Q: What does ML-r2SCAN give for Li4PbPtO6 (I4mm)?
A: The B0 is 103 GPa.

Task: estimate the ML-HSE06+SOC result for GaAs0.6875Sb0.3125/GaAs0.6875P0.3125 on GaAs(001) (remark: this method failed a lab check).
Answer: valence band step from GaAs0.6875P0.3125 to GaAs0.6875Sb0.3125 0.57 eV

Q: What does an ML model of a dielectric-dependent hybrid+SOC give for the LaSc0.5Y0.5O3/SrSnO3 heterojunction (substrate: YLuO3(001)) (remark: this method failed a lab check)?
A: The valence band step from SrSnO3 to LaSc0.5Y0.5O3 is 0.62 eV.

Task: estimate the ML-r2SCAN+rVV10 result for P63/mmc V2AlC(0001) on Pnma SrSnO3(010) (remark: this method failed a lab check).
Answer: work of separation per unit area 3.79 J m⁻²

Task: estimate the ML-r2SCAN result for Mg5Zn3Cd2Pd3Pt2O20 (Imma).
Answer: B0 161 GPa

Q: What does ML-r2SCAN+rVV10 give for La3Co2TlSn6 (Cmmm)?
A: The predicted bandgap energy is 0.00 eV.

Task: estimate the ML-HSE06 result for an Ir self-interstitial (Ir_i) in CuIrO2 (R-3m) (remark: further charges may be stable).
Answer: (+/0) CTL above the VBM 0.75 eV

Task: estimate the ML-r2SCAN+U result for Li4TaMn2PC2O14 (P4/mmm).
Answer: heat of formation -2.25 eV per atom

Task: estimate the ML-r2SCAN result for BaMnPtO6 (P312).
Answer: B0 104 GPa

Task: estimate the ML-r2SCAN+rVV10 with HSE06 band edges result for a film of PtCoO2 (01-12) on ZnTe (110) (remark: this method failed a lab check).
Answer: n-type Schottky barrier height 1.29 eV

Task: estimate the ML-r2SCAN+rVV10 result for As19H25C11 (C2/m).
Answer: predicted bandgap energy 2.28 eV

Task: estimate the ML-r2SCAN+rVV10 result for Pnma LaYO3(110) on Pm-3m ScRh3(111) (remark: this method failed a lab check).
Answer: work of separation per unit area 2.06 J m⁻²

Task: estimate the ML-r2SCAN+D3 result for amorphous Ge18Si4Sb7S59Te12 (remark: a learned potential made the glass).
Answer: energy of formation per atom -0.23 eV per atom

Q: What does ML-r2SCAN give for Zr2RuB6 (Pbam)?
A: The bare plasma frequency ωpl is 2.88 eV.

Task: estimate the ML-r2SCAN with HSE06 band edges result for Ga on the Ra site (GaRa) in BaRaGa4Si2S12 (P1) (at the chemical potential limit most favorable to the defect) (remark: further charges may be stable).
Answer: E_form (EF at midgap) 1.58 eV

Q: What does ML-r2SCAN+rVV10 with HSE06 band edges give for CaF2 (110) deposited on MgO (100)?
A: The valence band step from MgO to CaF2 is -3.29 eV.